These calculated values have been blurred a little, so none is exact

crystal; symmetry; case; theory; remark; result
wurtzite AlN; -; first-neighbour pair formed by substitutional Y on the Al site and Zn occupying one Al site; approximate HSE06; -; ε(0/-1) − E_V 0.89 eV
α-quartz SiO2; P3221; Sn substituting for Si with N at a site normally held by O as its nearest neighbour; approximate HSE06; "the host may rearrange around N_O–Sn_Si(+3); N_O–Sn_Si(+3) may not be converged; the host may rearrange around N_O–Sn_Si(+2)"; transition level for +3/+2 relative to the VBM -0.4 eV
zircon-type HfSiO4; -; one H atom in an interstitial position as a nearest neighbour of Y occupying one Hf site; approximate HSE06; -; neutral complex dissociation energy 6.66 eV
wurtzite GaN; -; Fe_Ga-Sc_Ga complex; approximate HSE06; -; binding energy (positive if they attract) (Fe_Ga(-1) + Sc_Ga(0) → Fe_Ga–Sc_Ga(-1)) -0.23 eV
InGaZnO4; -; mobile interstitial K [+1], ordered crystalline; approximate r2SCAN; "r2SCAN's barrier changed by -0.36 eV from the smaller supercell to the larger, so it may not be converged in the cell's size; In r2SCAN a form with the displaced host atom further from the guest, or the host further rearranged, lies up to 0.2 eV below the lowest compact form"; migration energy (along [0 1 0]) 0.77 eV
h-BN; P63/mmc; Be_B-H_i pair; approximate HSE06; -; pair binding energy at total charge -2 -0.35 eV
rock-salt MgO; -; vacancy on the Mg sublattice directly beside a single N atom replacing O; approximate HSE06; N_O–v_Mg can rearrange into a lower defect; position of the +1/-1 level above the VBM 1.89 eV
β-Ga2O3; -; nearest-neighbor pair of substitutional Sn on the Ga sublattice and Fe on the Ga site; approximate HSE06; -; transition level above valence band (+1/0) 3.18 eV
germanium; -; single C atom replacing Ge and the Ge monovacancy side by side; approximate HSE06; -; binding energy of the neutral pair -0.02 eV
4H-SiC; P63mc; B on C's site next to interstitial F; approximate HSE06; -; binding energy (attraction positive) for B_C(+1) + F_i(+1) → B_C–F_i(+2) 2.16 eV
Si; -; interstitial Fe atom in the 0 charge state, diamond-cubic, unpaired electrons: 2; approximate r2SCAN; -; migration energy (in all three dimensions) 0.75 eV
zinc-blende ZnS; -; vacant Zn site next to a vacancy on the Zn site; approximate HSE06; "v_Zn–v_Zn(-4) is lower with its parts further apart; v_Zn–v_Zn(-4) may not be converged; v_Zn–v_Zn can rearrange into a lower defect"; binding energy (positive if they attract) (v_Zn(-2) + v_Zn(-2) → v_Zn–v_Zn(-4)) -1.99 eV
ZnTe; F-43m; Al on Zn's site next to interstitial H; approximate HSE06; -; fixed-charge binding energy for Al_Zn(+1) + H_i(-1) → Al_Zn–H_i(0) 1.39 eV
HfZrO4; Pc; C-on-O substitution with a single Sc atom replacing Hf as its nearest neighbour, an ordered alloy; approximate HSE06; -; binding energy (positive if they attract) (C_O(+3) + Sc_Hf(-1) → C_O–Sc_Hf(+2)) 1.27 eV
cubic diamond (C); -; Sn on the C sublattice paired with the B_C substitutional defect at nearest-neighbour distance; approximate HSE06; -; 0/-1 charge-state transition energy above the VBM 1.93 eV
monoclinic HfO2; P21/c; complex of interstitial H and a N interstitial; approximate HSE06; "H_i–N_i can rearrange into a lower defect; N_i can rearrange into a lower defect"; binding energy with pair and constituents neutral 3.59 eV
ZnSe; F-43m; migration of interstitial C, zinc-blende, charge +2; approximate HSE06; -; migration energy (in all three dimensions) 0.5 eV
α-Al2O3; R-3c; La_Al-O_i pair; approximate HSE06; -; binding energy (positive if they attract) (La_Al(0) + O_i(+1) → La_Al–O_i(+1)) 0.99 eV
zinc-blende GaAs; -; Te on the As sublattice adjacent to the O-on-As substitution; approximate HSE06; the host may rearrange around O_As–Te_As(0); transition level above valence band (+2/0) 0.67 eV
SiGe, ordered as zinc blende (the real alloy is random); -; nearest-neighbor pair of gallium replacing a silicon atom and a boron atom occupying a germanium site; approximate HSE06; -; pair binding energy (B_Ge(-1) + Ga_Si(-1) → B_Ge–Ga_Si(-2)) -0.36 eV
β-Si3N4; -; nearest-neighbor pair of a Ti_Si substitution and a Si_N substitution; approximate HSE06; -; neutral binding energy 1.6 eV
In2O3; Ia-3; Zn_In bound to a nearest-neighbour In vacancy [-4], bixbyite; approximate HSE06; The guest and the vacancy have formal charges of one sign, so they may repel, and be kept together only by the definition; migration barrier (in all three dimensions) 1.56 eV
cubic Sc2O3; -; single Sc vacancy with the N_O substitutional defect as its nearest neighbour; approximate HSE06; -; position of the +1/0 level above the VBM 2.25 eV
rutile SnO2; -; Ga_Sn-Ta_Sn complex; approximate HSE06; -; binding energy for E_F pinned at the conduction band's bottom 1.18 eV
fluorite CaF2; -; O_F-V_F pair; approximate HSE06; -; binding energy of the 0 complex 1.49 eV
2H-MoS2; P63/mmc; O on the S sublattice and Nb occupying one Mo site on neighbouring sites; approximate HSE06; -; pair binding energy (Nb_Mo(-1) + O_S(0) → Nb_Mo–O_S(-1)) 0.42 eV
Si2N2O; Cmc21; Au migration by the interstitial mechanism, orthorhombic, charge +1; approximate HSE06; -; migration energy (along [0 0 1]) 0.92 eV
zircon, ZrSiO4; -; F_int(+1); approximate HSE06; At the highest saddle the closed shell isn't the lowest electronic state; kinetic barrier to long-range diffusion (along [0 1 0]) 2.45 eV
rutile GeO2; -; N on O's site next to interstitial H; approximate HSE06; "N_O–H_i(+6) can rearrange into a lower defect; N_O–H_i(+6) may not be converged; the host may rearrange around N_O–H_i(+6); N_O(+5) can rearrange into a lower defect; N_O(+5) may not be converged; the host may rearrange around N_O(+5)"; binding energy of the +6 complex -0.97 eV
hexagonal La2O3; -; aluminum substituting for lanthanum next to a V_O vacancy; approximate HSE06; a level of v_O(-1) may be missing; fixed-charge binding energy for Al_La(-1) + v_O(-1) → Al_La–v_O(-2) 0.02 eV
Cu2O; Pn-3m; +2 state of Ti interstitial, cuprite; approximate HSE06; "At the lowest form or the saddle a carrier is only weakly bound, and spreads over much of the supercell; The lowest form's or the saddle's largest moves, in the smaller cell and then in HSE06, add up to over 0.8 Å, so HSE06's value is less sure; At the highest saddle the closed shell isn't the lowest electronic state"; diffusion barrier (in all three dimensions) 0.87 eV
monoclinic ZrO2; P21/c; Ti on Zr's site next to interstitial F; approximate HSE06; "the host may rearrange around Ti_Zr–F_i(0); Ti_Zr–F_i can rearrange into a lower defect; the host may rearrange around F_i(0); F_i can rearrange into a lower defect"; binding energy (positive if they attract) (between neutral defects) 0.35 eV